# Predictions of a model fitted to DFT for possibly hypothetical materials (not first-principles results)

Calculations on Hf4Pt3Au (P4mm) with ML-r2SCAN yield a real permittivity ε′ at 633 nm of 0.7.
With ML-r2SCAN, we obtain for TiNbIn2 (P4/mmm, No. 123) a real permittivity ε′ at 633 nm of 1.3.
Calculations on LaYGe2 (Pnma, No. 62) with ML-r2SCAN yield a real permittivity ε′ at 633 nm of 8.1.
Calculations on AlMn (I41/amd, No. 141) with ML-r2SCAN yield a real permittivity ε′ at 633 nm of -1.6.
Calculations on La3Zn3Ga2 (Cmcm, No. 63) with ML-r2SCAN yield a real permittivity ε′ at 633 nm of -0.6.
Calculations on Sc2NiRh (P4/mmm) with ML-r2SCAN yield a real permittivity ε′ at 633 nm of -3.2.
With ML-r2SCAN, we obtain for CaPd2 (P63/mmc, No. 194) a real permittivity ε′ at 633 nm of -2.9.
With ML-r2SCAN, we obtain for In5C4N (Immm, No. 71) a real permittivity ε′ at 633 nm of 3.9.
Calculations on Ti4BeCu2Sn3N8 (C2/m, No. 12) with ML-r2SCAN yield a real permittivity ε′ at 633 nm of 3.0.
Calculations on LaNi2AsN (Cmcm, No. 63) with ML-r2SCAN yield a real permittivity ε′ at 633 nm of 0.1.
Calculations on Ba2Co3PdBi4 (P-4m2) with ML-r²SCAN+rVV10 yield a real permittivity ε′ at 633 nm of 0.6.
With ML-r2SCAN, we obtain for Ca8SrPt6 (R-3) a real permittivity ε′ at 633 nm of -3.2.
Calculations on Ho3Sn2Sb3Pd3Pt3 (I4mm, No. 107) with ML-r2SCAN yield a real permittivity ε′ at 633 nm of 0.8.
Calculations on Zr8OC2 (C2/m, No. 12) with ML-r2SCAN yield a real permittivity ε′ at 633 nm of 1.6.
Calculations on CrCo6Cu4Ru3 (C2/m, No. 12) with ML-r2SCAN yield a real permittivity ε′ at 633 nm of -10.5.
With ML-r2SCAN, we obtain for Zr2MoAg (Fm-3m, No. 225) a real permittivity ε′ at 633 nm of -4.1.
Calculations on Eu6AlInGaCu (P1) with ML-r2SCAN yield a real permittivity ε′ at 633 nm of -2.0.
With ML-r2SCAN, we obtain for TbBIr2Pd8Pt9S4 (P21/m, No. 11) a real permittivity ε′ at 633 nm of -3.8.
With ML-r2SCAN, we obtain for Sr2Ag2Sn3 (I-4, No. 82) a real permittivity ε′ at 633 nm of 1.8.
With ML-r2SCAN, we obtain for Zn2Ni3 (R-3m) a real permittivity ε′ at 633 nm of -8.0.
With ML-r²SCAN+rVV10, we obtain for Pr3CoSb6Pd2 (C2/m, No. 12) a real permittivity ε′ at 633 nm of 2.2.
Calculations on Ru4AuGa5 (P4/mmm, No. 123) with ML-r2SCAN yield a real permittivity ε′ at 633 nm of 3.2.
Calculations on Y2PtCu3 (Pmm2) with ML-r2SCAN yield a real permittivity ε′ at 633 nm of -8.3.
Calculations on TaCoB4 (Pbam, No. 55) with ML-r2SCAN yield a real permittivity ε′ at 633 nm of 1.6.
Calculations on ThIr2Ge2 (P4/nmm, No. 129) with ML-r2SCAN yield a real permittivity ε′ at 633 nm of 5.0.
Calculations on Y3ZnAgBi2Al2 (Amm2, No. 38) with ML-r2SCAN yield a real permittivity ε′ at 633 nm of 4.7.
With ML-r2SCAN, we obtain for MgNi2Si2 (P-62m) a real permittivity ε′ at 633 nm of -4.2.
Calculations on Mg2Pt3Sn (P63/mmc, No. 194) with ML-r2SCAN yield a real permittivity ε′ at 633 nm of -5.1.
Calculations on Mg5Si (Cmcm, No. 63) with ML-r2SCAN yield a real permittivity ε′ at 633 nm of -24.3.
With ML-r2SCAN, we obtain for TiMn3Mo2Se6 (P63mc) a real permittivity ε′ at 633 nm of 10.2.
With ML-r2SCAN, we obtain for CaMg3Nb5 (P4/nmm, No. 129) a real permittivity ε′ at 633 nm of -6.4.
With ML-r2SCAN, we obtain for Ca2PtCu3 (Pmm2, No. 25) a real permittivity ε′ at 633 nm of -1.9.